Approximate values from a learned model for materials that may not exist (not first-principles results)

We ran ML-r2SCAN+D3 on amorphous As9Sb14Se77 (at.%) (remark: a learned potential made the glass) and found that its formation energy is 0.0 eV/atom.